A fitted model's guesses for known or invented materials (not first-principles results):

At the ML-r2SCAN+rVV10 level, Sr3Cl2F4 in Cc (remark: without LO-TO splitting) shows a highest phonon wavenumber at q = 0 (without LO–TO splitting) of 349 cm⁻¹.

According to ML-r2SCAN+rVV10 with HSE06 band edges, Nb(110)/CuPN2(110) (remark: this method failed a lab check) has an n-type barrier height of 1.8 eV.

At the ML-r2SCAN, averaged at 300 K, over all directions level, Sr2NdSeBrF4 in P-1, triclinic shows an average hole effective mass of 1.7 m0.

At the ML-r2SCAN+rVV10 level, the Zn(0001)/TiC(001) (rock salt structure) interface (remark: this method failed a lab check) shows a work of separation of 1.5 J/m².

At the ML-r²SCAN level, Ni2CaGeS4 in Pmn2_1, orthorhombic shows an electronic dielectric constant of 9.

At the ML-r²SCAN level, Y2MgIn9(100) surface in P4/mmm, tetragonal shows a surface formation energy of 0.7 J/m².

At the ML model of the study of adsorption in HSE06+D4 (starting from r2SCAN's structures) level, the (001) surface of TaIrN in P4/nmm shows a HSE06-D4 Ead of N of 0.8 eV.

According to ML-HSE06 with spin–orbit coupling, MgSe/In0.6875Al0.3125As on GaAs(001) (remark: this method failed a lab check) has a conduction band offset ΔEc (positive if lower in the first layer) of -0.5 eV.

According to ML-r2SCAN+rVV10, BaSr7In4O12Cl4 in Cm, monoclinic has a bulk modulus of 78 GPa.

According to ML-HSE, CsRbSrF4 in I4mm, tetragonal has an estimated electronic band gap of 7.4 eV.

At the ML-r2SCAN+U and HSE06 level, SrMnO(ScO3) in Pnma, orthorhombic shows a static relative permittivity of 18.

According to ML-r²SCAN, GaN(0001) contacted by RuAl has an areal energy density of the interface of 2.0 J/m².

At the ML-r²SCAN level, glassy AlSiON (19.2 at.% Al, 18.4 at.% Si, 56.2 at.% O and 6.2 at.% N) (remark: a learned potential made the glass) shows an E_form of -2.8 eV/atom.

According to ML-r²SCAN, glassy Ge–Sb–Se (49 at.% Ge, 6 at.% Sb and 45 at.% Se) (remark: a learned potential made the glass) has a DC dielectric constant of 22.

According to ML-r²SCAN, Sr3Zn2O5 in Ccce, orthorhombic has an electronic dielectric constant of 3.9.

According to ML-r2SCANh, Na2Ca4W4PdO16F6 in P-1, triclinic has an electronic dielectric constant of 3.3.